Estimates, from a fitted model

Columns: ML-estimated shear modulus [GPa]; ML-estimated Young's modulus E [GPa]; ML-estimated atomic volume [Å³]; ML-estimated room-temperature thermal conductivity [W m⁻¹ K⁻¹]; ML-estimated heat of formation [eV/atom]
Sr8Ga3P10 is 31.5 77 25.4 1.76 -1.07
ordered PdSn0.5Si0.5 is 49.6 140 16.67 38.0 -0.54
Sm2HfSc2O8 is 89 220 12.88 1.78 -3.87
TiCo11Au is 73 200 11.95 25.4 -0.07
InP0.8Sb0.2 [F-43m] is 30.5 77 27.0 10.0 -0.29
MnCd6O8 is 50 130 12.73 2.98 -1.42
CsTmMnAs2 is 21.1 52 27.8 1.78 -0.98
Sm0.9La0.1Tl3 is 19.5 52 26.4 25.7 -0.39